Estimates, from a fitted model

ML-estimated energy gap [eV]:
BaTl4Ge2S7 = 2.31
Mo0.7W0.3S2 = 1.99
Nb0.081Zr0.729Se2 = 0.77
Sr0.02Gd1.98Ti2S2O5 = 1.89
YV5O14 = 2.35
Cs0.03Na2.97MoClO4 = 4.68
LiSr2Fe2P3 [C2/c] = 0.25
Gd6Cd3Bi4Se6S12 = 1.31
Ge0.06Sn0.94Te = 0.24
CsGa0.97Al0.03S3 = 2.89
CeInO3 = 2.69
CsZnAsS4 = 2.75
Fe0.9Al0.1OF = 2.79
Nd1.99Eu0.01O2S = 4.38
CsBi5Te3I3Br7 = 1.10
Bi2Te0.66Se2.34 = 0.27
K10Mn3Ga4Te16 = 1.34
Ge6H6SO2 = 2.36
Bi2Se2.3Te0.7 = 0.27
Na4Si10H18S13 = 3.85
Li2.87P0.8Se0.13 = 2.32
olivine-type LiNiAsO4 = 4.26
Na5HfAs2.25P0.75 = 1.15
KAlCr4S8 = 1.33
CsCe2CuS4 = 1.80
monoclinic Mn0.1Sn0.9Si2O6 [P2_1/c] = 3.68
LaBe3P3 = 0.45
Li0.2Na0.8H2N = 3.66
Be3Bi2Sn3As8 = 0.41
Rb3Ga3Si7Se20 = 2.73
Sm3Ge5N9O = 3.12
ZnCr1.2Co0.8Se4 = 0.93